Approximate values: calculated results with some random noise added.

Property: binding energy E_b (> 0 is attractive) for E_F = E_v + E_g/2; system: Zn on Ga's site next to interstitial Li in β-Ga2O3 (C2/m); approximate hybrid DFT (HSE06) value: 0.7 eV.
The approximate hybrid DFT (HSE06) result for the (-1/-2) thermodynamic transition level below the conduction band edge of Si on Al's site next to a vacancy of Al in alpha-Al2O3 (R-3c) (remark: Si_Al–v_Al can rearrange into a lower defect) is 6.04 eV.
Turning to Al substituting for Si in plane 3 (site 1, 4 Si neighbors) at the a-Ti0.33Si0.67/Si interface, sample 2, the approximate HSE06 with spin–orbit coupling segregation energy relative to the bulk amounts to about -0.61 eV.
Modelling a Σ5(310) W GB with P_i at site 1 with approximate LDA (VASP, on a learned potential's structure), one finds that the E_seg per defect is about -2.79 eV.
For a system consisting of Be migration by the vacancy mechanism in BN (F-43m, zinc-blende, on B's site, paired with a vacancy of B, charge -4) (remark: The guest and the vacancy have formal charges of one sign, so they may repel, and be kept together only by the definition), the approximate hybrid DFT (HSE06) maximum saddle-point energy of jumps in which the solute moves is 2.09 eV.
In the case of V(Se)-mediated Cl(Se) diffusion in zinc-blende ZnSe (charge state +1), the three-dimensional migration energy from approximate hybrid DFT (HSE06) is 2.41 eV.
For 1L-ZrSe3/1L-PdSe2, the approximate r²SCAN+rVV10 with HSE06 band edges conduction-band offset (ZrSe3 minus PdSe2) is about -0.99 eV.
In the approximate HSE06 (Ansatz, unrelaxed) description of In for Si in plane 2 (site 3, with 4 Si as neighbours) at a contact of amorphous Ti0.33Si0.67 on Si, sample 4, the shift in the Schottky barrier for electrons is about 0.7 eV.
In approximate r²SCAN+rVV10 with HSE06 band edges, the valence-band offset (Bi2Te3 minus ZrSeS) associated with ZrSeS on Bi2Te3 (remark: this method failed a lab check: barrier for holes) is about 0.3 eV.
With the approximate DFT (r2SCAN) functional, the change in the band offsets of In0.5Ga0.5P relative to GaAs for B replacing Ga or In at the interface of In0.5Ga0.5P grown on GaAs(001) (areal density 0.78 × 10¹⁴ cm⁻²) works out to -0.01 eV.
Property: metastable (+5/+4) thermodynamic transition level below the conduction band edge; system: the C(Ga)-P(N) complex in wurtzite gallium nitride (P63mc) (remark: C_Ga–P_N(+5) may not be converged; C_Ga–P_N can rearrange into a lower defect); approximate hybrid DFT (HSE06) value: 2.35 eV.
Property: valence-band offset (Sr0.5Pb0.5SnO3 minus Ba0.5Sr0.5Hf0.75Ti0.25O3); system: Sr0.5Pb0.5SnO3/Ba0.5Sr0.5Hf0.75Ti0.25O3 (substrate: Ba0.5Sr0.5Hf0.75Ti0.25O3(001)); approximate dielectric-dependent hybrid with spin–orbit coupling value: about 0.42 eV.
For the work of separation for RuAl(100) grown on KCl(100) (remark: this method failed a lab check: work of separation), the approximate r²SCAN+rVV10 value is about 0.71 J/m².
The change in the band offsets of AlAs relative to GaAs obtained with approximate hybrid DFT (HSE06) for Sc replacing Al or Ga at the interface of AlAs grown on GaAs(001) (areal density 1.56 × 10¹⁴ cm⁻²) is about 0.1 eV.
Estimated binding energy E_b (> 0 is attractive) for neutral pair from neutral constituents for Na on Ca's site next to O on F's site in CaF2 (Fm-3m) (remark: the host may rearrange around Na_Ca–O_F(0)) (approximate hybrid DFT (HSE06)): 1.8 eV.
In the approximate r²SCAN with HSE06 band edges description of a MgB2/6H-SiC(0001) Schottky junction (remark: this method failed its lab check), the Φ_Bn is 1.70 eV.
Next is V(Ti)-mediated Sr(Ti) diffusion in anatase titanium dioxide (charge state -6) (remark: The guest and the vacancy have formal charges of one sign, so they may repel, and be kept together only by the definition), where approximate hybrid DFT (HSE06) puts the migration energy barrier along the [1 0 0] direction at about 2.22 eV.
